Neural-network predictions (not simulated directly):

Formula & Space group & Case & Theory & Remark & Result \\
\hline
HfGeSb6Te12 & P3m1 & - & ML-r2SCAN+rVV10 & - & compression modulus 29 GPa \\
MnZrO$_3$ (manganese zirconium oxide) & R$\bar{3}$, No. 148 & (2$\bar{1}$$\bar{1}$6) surface & an ML model of the study of adsorption in HSE06+D4 (starting from r2SCAN's structures) & - & energy change on hydrogen adsorption using the HSE06 hybrid functional with Grimme's D4 dispersion 0.7 eV \\
Ca8FeCuAu & P321 & - & ML-r²SCAN & - & plasma frequency 1.9 eV \\
ordered Mg$_{0.5}$Zn$_{0.5}$S & P3m1, No. 156 & Pt$_{Mg}$ defect, growth conditions most conducive to defect formation & ML-r2SCAN+rVV10 with HSE06 band edges & further charges may be stable & midgap formation energy 2.0 eV \\
CuSO4 & Cmcm & - & ML-r²SCAN & - & shear modulus μ 40 GPa \\
crystalline MoC on a-ZrO$_2$, with 2 interfacial O atoms per nm² & - & - & ML-r²SCAN & a learned potential made the glass; this method failed a lab check & gate electrode EWF 4.1 eV \\
Mg$_5$Mn$_3$Hg$_6$Se$_8$S$_6$ & P2/m, No. 10 & - & ML-r²SCAN & - & compression modulus 53 GPa \\
amorphous Hf60Al30Zr10 oxynitride with 6% N & - & - & ML-r²SCAN & a learned potential made the glass & ε$_s$ 17 \\